Output of a DFT surrogate for known or invented materials (not calculations).

When Mg30TiTe32 (Amm2, #38) is calculated with ML-r2SCAN+rVV10, the elastic shear modulus is 13.1 GPa.
When Pt5VNi4 (P4/m, #83) is calculated with ML-DFT-r2SCAN, the elastic shear modulus is 102 GPa.
We ran ML-r2SCAN+rVV10 on SrAgScTe3 (Cmcm, #63) and found that its elastic shear modulus is 19.4 GPa.
When Ag2PdSi2 (P6_3/mmc, #194) is calculated with ML-DFT-r2SCAN, the elastic shear modulus is 29.4 GPa.
We ran ML-r2SCAN+rVV10 on Nb10Co3Mo2 (Cm, #8) and found that its elastic shear modulus is 74 GPa.
We ran ML-r2SCAN+rVV10 on Sc3Te2Se (I4/mmm, #139) and found that its elastic shear modulus is 36.1 GPa.
When Hf5Zn12Ni5Rh2 (P4/mmm) is calculated with ML-DFT-r2SCAN, the elastic shear modulus is 57 GPa.
When Rb2Y2Hg3 (Pmmm, #47) is calculated with ML-r2SCAN+rVV10, the elastic shear modulus is 10.5 GPa.
We ran ML-DFT-r2SCAN on Ca4Ti4Sn7O24(CO4) (P1, #1) and found that its elastic shear modulus is 63 GPa.
When Ta4MnFe2AgGe2 (Pmm2, #25) is calculated with ML-DFT-r2SCAN, the elastic shear modulus is 88 GPa.
We ran ML-DFT-r2SCAN on Ni3HfGe8 (R-3m, #166) and found that its elastic shear modulus is 45.1 GPa.
We ran ML-DFT-r2SCAN on Ta5Zn2IrPd2Au3 (R-3m, #166) and found that its elastic shear modulus is 57 GPa.